Cu₂ZnSnSe₄ (100) [I-4] covered by Pt₂Si (100) [I4/mmm] | ML-r2SCAN+rVV10 with HSE06 band edges (remark: this method failed a lab check) | electron barrier height 0.3 eV
Hf₃O₄F₂ (space group Pmn2₁, #31) | ML-r2SCAN+U | predicted bandgap 0.7 eV